1L-GeSe/titanium (0001) | ML-r²SCAN+rVV10 | unrelaxed work of adhesion: 5.0 J/m2
monolayer GaSe on Rh(100) | ML-r²SCAN+rVV10 | unrelaxed work of adhesion: 1.3 J/m2
monolayer WSe2 on In(001) | ML-r²SCAN+rVV10 | unrelaxed work of adhesion: 0.4 J/m2
1L-InSe/bismuth (0001) | ML-r²SCAN+rVV10 | unrelaxed work of adhesion: 0.3 J/m2